Surrogate-model predictions

trigonal Sc₂C (01-11)/bcc Ra (100) junction | estimated r2SCAN+rVV10 | ideal work of separation 0.82 J m-2